Cmcm Pb$_{4}$Ir$_{3}$Li (RT): ML-estimated hardness H = 3.78 gigapascals
Table 1. Selected properties of WNbC$_{2}$. ML-estimated hardness: 22 GPa
Subject: YFeSi4 ML-estimated Vickers hardness
Hi, the value is 10 gigapascals.